Output of a DFT surrogate for real and hypothetical materials

[ML-DD-r2SCANH] BO(OH) [#31]: estimated band gap = 10.91 eV
[ML-HSE06 hybrid DFT] olivine Mg2GeO4, C at the O position (C_O) (remark: further charges may be stable): (−/0) defect level above the top of the valence band = 3.75 eV
[ML-r2SCAN+rVV10] Pm-3m LaPd3(110) on P-3m1 Er2O2Se(0001) (remark: this method failed a lab check): W_sep = 1.38 J/m2
[ML-r2SCAN+D3] amorphous Se51Ge32Sb17 (remark: a learned potential made the glass): energy of formation per atom = -0.12 eV/atom
[ML-r2SCAN+rVV10 with HSE06 band edges] tungsten(110) [Im-3m]/RbHoO2(10-11) [R-3m] contact (remark: this method failed a lab check; 4f levels left out): E_c − E_F at the interface = 1.70 eV
[ML-r2SCAN with HSE06 band edges] CaBi2 on top of AlGaN2(10-10) (remark: this method failed a lab check): E_c − E_F at the interface = 1.68 eV
[ML-r2SCAN+rVV10] amorphous Al53Hf47 oxynitride with 22% N (remark: a learned potential made the glass): Young's modulus of elasticity = 163 GPa
[ML-HSE06 + spin-orbit coupling] AlAs1−xPx (x = 0.4375)–In0.25Al0.25Ga0.5As heterointerface grown on GaAs0.875P0.125(001) (remark: this method failed a lab check): CBM of In0.25Al0.25Ga0.5As relative to AlAs0.5625P0.4375 = 0.17 eV
[ML-r2SCAN+rVV10] amorphous Ge36Se30Sb23Te11 (remark: a learned potential made the glass): density = 5.28 g/cm^3
[ML-r2SCAN with hybrid band edges] amorphous Ga2Si2O7 on monolayer MoS2 (remark: a learned potential made the glass; this method failed a lab check): CBM of Ga2Si2O7 relative to MoS2 = 1.26 eV
[ML-r2SCAN+rVV10] C49-structured titanium disilicide (010)/thallium(0001) interface (remark: this method failed a lab check): W_sep = 1.18 J/m2
[ML-r2SCAN with HSE06 band edges] BaSn2O3 [#15], N at the O position (N_O), Δμ at the growth limit of lowest defect ΔH_f (remark: further charges may be stable): defect formation energy E^f for a mid-gap Fermi level = 1.78 eV
[ML-r2SCAN meta-GGA] Pd2Th5O12 [#65]: estimated band gap = 0.54 eV
[ML-r2SCAN meta-GGA] CaAl2As2 [P-3m1], at 300 K: isotopically pure lattice thermal conductivity = 13.7 W/(m K)
[ML-r2SCAN meta-GGA] SrCdAl3 [#107]: shear modulus = 39.1 GPa
[ML-r2SCAN meta-GGA] Fe3Ni6Zn [#11], (113) surface plane: H adsorption energy (r2SCAN) = -0.72 eV